| formula | symmetry | functional | remark | highest phonon wavenumber at q = 0 (without LO–TO splitting) [cm-1] |
|---|---|---|---|---|
| orthorhombic PbMg2O4 | Pbam | ML-DFT (r2SCAN) | without LO-TO splitting | 616 |
| orthorhombic TiSi | Pnma | ML-DFT (r2SCAN) | without LO-TO splitting | 452 |
| Sr5Ba3Si4 | Pm | ML-DFT (r2SCAN) | without LO-TO splitting | 231 |
| rhombohedral Ca10C3O16 | R-3m | ML-r²SCAN+U | without LO-TO splitting | 1439 |
| hexagonal Cr3Cu5O13 | P-62m | ML-hybrid DFT (HSE06) | without LO-TO splitting | 908 |
| AgCa2F5 | Cmcm | ML-r²SCAN0 | without LO-TO splitting | 462 |
| orthorhombic GaAlSe3 | Pnma | ML-r²SCAN+rVV10 | without LO-TO splitting | 382 |
| monoclinic AgTeF5 | Cc | ML-DFT (r2SCAN) | without LO-TO splitting | 595 |